These calculated values have been blurred a little, so none is exact.

The table lists the approximate r²SCAN+rVV10 with HSE06 band edges conduction-band offset (SnS2 minus HfNI) for the SnS2/HfNI vdW heterojunction as about -1.2 eV.
Checked the approximate DFT-r2SCAN (+2/0) transition level above the valence band for a pair made of a S-for-P substitution and a missing P atom (S_P–v_P) in InP (remark: the host may rearrange around S_P–v_P(0)) and got about 0.21 eV.
At the approximate r²SCAN+rVV10 with HSE06 band edges level, the conduction-band offset (GaTe minus SnS2) for GaTe on SnS2 is about 0.98 eV.
For the conduction-band offset (Bi2Te2Se minus HfSeS) of the Bi2Te2Se/HfSeS vdW heterojunction, approximate r²SCAN+rVV10 with HSE06 band edges yields about -0.25 eV.
In this work, the minimum energy found with respect to the nearest pair for charge -2 and defect–defect distance 4.41 Å for a pair made of a Mg-for-Sc substitution and a N-for-O substitution (Mg_Sc–N_O) in bixbyite Sc2O3 at the approximate DFT-r2SCAN level is -0.53 eV.
The binding energy of the complex (C_Si^× + v_Ge′′ ⇌ (C_Si-v_Ge)′′, > 0 is attractive) for C on Si's site next to a vacancy of Ge in zinc-blende SiGe (F-43m, an ordered alloy) (remark: C_Si–v_Ge(-2) can rearrange into a lower defect; C_Si(0) can rearrange into a lower defect; v_Ge(-2) can rearrange into a lower defect), according to approximate DFT-r2SCAN, is 0.46 eV.
Evaluating the conduction-band offset (ZrO2 minus Ca2Si) for ferroelectric orthorhombic ZrO2(110) on orthorhombic Ca2Si(011) with approximate r²SCAN+rVV10 with HSE06 band edges gives about -0.31 eV.
Result for Sn migration by the interstitial mechanism in SiC (P63mc, 4H, charge +2), approximate DFT-r2SCAN level, upper limit of the migration energy for three-dimensional diffusion: 3.2 eV.
Result for a pair made of substitutional Ge and a Li interstitial (Ge_Si–Li_i) in Si, approximate DFT-HSE06 level, binding energy of the complex (neutral pair from neutral constituents, > 0 is attractive): 0.88 eV.
For reference, the approximate PBE0 (+1/0) donor level above the valence band for a Ca-for-Ga substitution (Ca_Ga) in beta-Ga2O3 is 0.56 eV.
Approximate DFT-HSE06 metastable (-1/-2) double acceptor level below the conduction band for a pair made of an Al-for-Hf substitution and a La-for-Hf substitution (Al_Hf–La_Hf) in HfO2 (Pca21, #29): 5.0 eV.
Result for the Ni(Pt) alloy at 550 K, approximate DFT-r2SCAN level, grain boundary segregation free energy: -0.53 eV.
